Estimates, from a fitted model

Each compound, then its ML-estimated incompressibility [GPa]
Ce4NiIr is 47
Co4Ge3 is 170
Er2Ge4N6C is 120
Ag2CoNaO8P2 is 90
AlGa3 is 62
Sr3Ga2Ir3O12 is 150
ZnSe0.75S0.25O4 is 66
Mn2Si3O8 is 150
Fe1.81Zn0.02V0.92Al1.25 is 180
Y3Zn22 is 90
NaLa3V4O15 is 90
BaNd2GeS6 is 57
tetragonal GeS0.12O1.88 (space group P4_2/mnm) is 180
FeTiF6 is 15
DyTeBr is 25
LiK2VBi6O13 is 42